Estimates from a network trained on simulations for materials that may not exist (not first-principles results):

Calculations on the (10-2) surface of CuV2O6 (space group C2/c) with ML-r²SCAN+U+rVV10 yield a surface energy γ of 0.60 J/m2.
With ML-DD-RSH-CAM, we obtain for a S vacancy in RbEr2Cu3S5 (space group Cmcm) (remark: further charges may be stable; 4f levels left out) a (0/-) charge transition level above the VBM of 2.71 eV.
Calculations on Y3Pt7Sn2 (space group Cmmm) with ML-r²SCAN yield a plasma energy of 3.45 eV.
With ML-r²SCAN, we obtain for the (010) surface plane of Sc2Hf3O4 (space group Pc) an O adsorption energy (r2SCAN) of -3.38 eV.
With ML-r²SCAN+rVV10, we obtain for CsNpBr6 (space group R-3m) an electron band mass of 4.3 mₑ.
Calculations on Ca2Zn2Ag (space group Immm) with ML-r²SCAN yield a modulus of rigidity (G) of 20.1 GPa.
With ML-r²SCAN+rVV10 with HSE06 band edges, we obtain for LaSe (100) [Fm-3m] deposited on AgInTe2 (110) [I-42d] (remark: this method failed a lab check) an n-type SBH of 0.03 eV.
Calculations on amorphous S65Ba35 oxide with ML-r²SCAN (remark: a learned potential made the glass) yield a static dielectric constant of 8.4.